# A fitted model's guesses (not simulated directly)

When Li<sub>3</sub>Y<sub>4</sub>MgSn<sub>4</sub>Sb<sub>4</sub> (space group P-4m2, No. 115) is calculated with ML-r²SCAN+rVV10, the bulk modulus K is 58 GPa. When the HfZr<sub>10</sub>Si<sub>8</sub>Ge (100) surface (space group P4/m, No. 83) is calculated with an ML model of the study of adsorption in HSE06+D4 (starting from r²SCAN's structures), the ΔE<sub>ads</sub>(H<sub>2</sub>O) at the HSE06-D4 level is -1.3 eV. We ran an ML model of a dielectric-dependent hybrid+SOC on β-Al<sub>0.25</sub>In<sub>0.25</sub>Ga<sub>1.5</sub>O<sub>3</sub>/β-AlGaO<sub>3</sub> grown on β-Ga<sub>2</sub>O<sub>3</sub>(−201) (remark: this method failed a lab check) and found that its valence band step from the second layer to the first layer is 0.3 eV. We ran ML-r²SCAN on crystalline Hf<sub>3</sub>ScN<sub>4</sub> on amorphous Al<sub>2</sub>O<sub>3</sub> (remark: a learned potential made the glass) and found that its unrelaxed work of separation is 1.2 J/m². We ran ML-PBEsol on ScZr<sub>4</sub>N<sub>4</sub> (space group I4/m, No. 87) and found that its room-temperature resistivity is 27 micro-ohm cm. When W(110) on CaSnO3(001) (orthorhombic perovskite structure) is calculated with ML-r²SCAN+rVV10 with HSE06 band edges, the electron Schottky barrier is 0.2 eV. When RaSeO4 (space group I41/a) is calculated with ML-HSE06, the estimated band gap is 5.8 eV. When a Td-MoTe<sub>2</sub> contact to 1L-PdS<sub>2</sub> is calculated with ML-r²SCAN+rVV10 with HSE06 band edges (remark: this method failed a lab check), the electron Schottky barrier is 0.8 eV. We ran ML-r²SCAN+rVV10 on BaMg<sub>2</sub>Sb<sub>2</sub>(0001) [P-3m1] on Re(10-10) [P6<sub>3</sub>/mmc] (remark: this method failed a lab check) and found that its work of separation is 2.4 J/m². When Hf4V2ZnTe23As4 (space group P-4m2) is calculated with ML-r²SCAN, the Drude plasma energy ħΩ_p is 2.0 eV. We ran ML-r²SCAN on a neutral oxygen-site vacancy (VO) in Ca<sub>2</sub>FeScO<sub>6</sub> (space group P2<sub>1</sub>/c, No. 14) (at the O-rich extreme) and found that its defect formation enthalpy ΔH<sub>f</sub> is 2.2 eV. We ran ML-r²SCAN+U on BaMnF<sub>6</sub> (space group R-3, No. 148) and found that its bulk modulus K is 43 GPa. When CaCr<sub>2</sub>(AsS<sub>4</sub>)<sub>2</sub> (space group P-1, No. 2) is calculated with ML-r²SCAN+U and HSE06, the optical dielectric constant is 6.2. We ran an ML model of a learned potential on amorphous Si<sub>21</sub>Sb<sub>6</sub>Te<sub>73</sub> and found that its mass density is 4.8 g cm⁻³. We ran ML-r²SCAN and HSE06 on KVB2O6 (space group Cmc21) and found that its static dielectric constant is 7. When ZnIn2Pd4 (space group R-3m) is calculated with ML-r²SCAN, the formation energy per atom is -0.5 eV per atom.